Predictions of a model fitted to DFT for real and hypothetical materials.

With ML-r2SCAN+rVV10, we obtain for amorphous Zn59Si41 oxide (remark: a learned potential made the glass) a tensile modulus of 77 GPa. Calculations on LuPtCu [P3m1] with ML-r2SCAN meta-GGA yield an estimated bandgap of 0.00 eV. Calculations on Ba$_7$Bi$_4$Al$_4$O$_7$(10-11) [P-31c] (from the bulk band edges) with ML-r2SCAN meta-GGA yield an ionization potential of 3.08 eV. With ML-r2SCAN meta-GGA, we obtain for the Mo$_2$B–Ge (100) interface an interface energy E$_{int}$ of 1.57 J/m². With ML-r2SCAN meta-GGA, we obtain for YRe$_4$B$_4$ [P4$_2$/nmc] a ΔH$_f$ of -0.38 eV per atom. Calculations on the Ni (100)/1L-antimonene junction with ML-r2SCAN+rVV10 yield a rigid work of separation of 1.97 J/m². Calculations on stannite copper magnesium tin sulfide(001) with an ML model of the study of adsorption in HSE06+D4 (starting from r2SCAN+rVV10's structures) yield a HSE06+D4 adsorption energy of oxygen of 2.22 eV. Calculations on Cs$_3$VO$_3$S [P2$_1$/m] with ML-HSE06 hybrid DFT yield a ΔH$_f$ of -2.01 eV per atom. Calculations on Pb-doped Ag at 850 K with ML-r2SCAN meta-GGA yield a ΔG$_{seg}$ at grain boundaries of -0.28 eV. With ML-r2SCAN with HSE06 band edges, we obtain for interstitial F in BaCdF4 [Cmc21] (remark: further charges may be stable) an ε(0/+1) − E$_v$ of 0.68 eV. With ML-r2SCAN+rVV10, we obtain for amorphous As49S13Sb6Te32 (remark: a learned potential made the glass) a formation energy per atom (E$_{form}$) of 0.07 eV per atom. Calculations on Cr (110) on an anti-CdI2-type Ta$_2$C (01−12) substrate with ML-r2SCAN+rVV10 (remark: this method failed a lab check) yield a separation work of 3.74 J/m². Calculations on gadolinium pyrogermanate [C2/m] with ML-HSE06 hybrid DFT yield an estimated bandgap of 5.78 eV. Calculations on holmium(III) selenide(11-2) [C2/m] with ML-r2SCAN+rVV10 (remark: 4f levels left out) yield an ionization potential of 5.57 eV. With ML-r2SCAN meta-GGA, we obtain for a neutral Ir vacancy in Er5Ir2O12 [Pm-3n] (Ir-rich) a formation energy of 3.67 eV. Calculations on ordered KGeTa$_{0.5}$Nb$_{0.5}$O$_5$ [Pc] with ML-r2SCAN meta-GGA yield an electron effective mass of 2.16 m_e.